cubic cesium potassium molybdenum chloride Cs<sub>2</sub>KMoCl<sub>6</sub> [Fm-3m, No. 225] | ML-r²SCAN+U+rVV10 shifted to the HSE06 gap | direct absorption at 589 nm: 0.0 per μm
Cs3OF [P63/mmc] | ML-r²SCAN+rVV10 shifted to the HSE06 gap | direct absorption at 589 nm: 0.0 per μm
O12H14ClCuN2 [P-1] | ML-r²SCAN+rVV10 shifted to the HSE06 gap | direct absorption at 589 nm: 0.0 per μm
triclinic N<sub>13</sub>H<sub>22</sub>SSi<sub>2</sub> [P-1, No. 2] | ML-r²SCAN+rVV10 shifted to the HSE06 gap | direct absorption at 589 nm: 0.0 per μm
orthorhombic rubidium lead chloride Rb<sub>2</sub>PbCl<sub>4</sub> [C222<sub>1</sub>, No. 20] | ML-r²SCAN+rVV10 shifted to the HSE06 gap | direct absorption at 589 nm: 0.0 per μm
cubic silver chromate [Fd-3m, No. 227] | ML-r²SCAN shifted to the HSE06 gap | direct absorption at 589 nm: 0.1 per μm
tetragonal YGd(PO<sub>4</sub>)<sub>2</sub> [I-4m2, No. 119] | ML-r²SCAN shifted to the HSE06 gap | direct absorption at 589 nm: 0.0 per μm
C10H5BrO3 [P-1] | ML-r²SCAN+rVV10 shifted to the HSE06 gap | direct absorption at 589 nm: 0.0 per μm
orthorhombic Ba<sub>2</sub>Ca<sub>2</sub>SnPbO<sub>8</sub> [Cmm2, No. 35] | ML-r²SCAN shifted to the HSE06 gap | direct absorption at 589 nm: 0.0 per μm
orthorhombic yttrium molybdenum oxide Y<sub>3</sub>MoO<sub>7</sub> [C222<sub>1</sub>, No. 20] | ML-r²SCAN shifted to the HSE06 gap | direct absorption at 589 nm: 0.4 per μm
tetragonal Al<sub>2</sub>SbAsSe<sub>3</sub>S<sub>3</sub> [P-42m, No. 111] | ML-r²SCAN+rVV10 shifted to the HSE06 gap | direct absorption at 589 nm: 2.8 per μm
Sn2GePtSe4 [P212121] | ML-r²SCAN+rVV10 shifted to the HSE06 gap | direct absorption at 589 nm: 40.5 per μm